Surrogate-model predictions

tetragonal CoPt(100) on top of TiO₂(112) [I4₁/amd] | ML-predicted r2SCAN+rVV10 (remark: this method failed a lab check: work of separation) | work of separation W_sep: 1.18 J m⁻²
orthorhombic PtGe(001) on top of tetragonal Zr₃Te(100) | ML-predicted r2SCAN+rVV10 | work of separation W_sep: 3.03 J m⁻²